Approximate values from a learned model for materials that may not exist:

Within ML-DFT (r2SCAN), Ni alloyed with V (T = 800 K) is found to have a free energy of segregation to grain boundaries of -0.18 eV.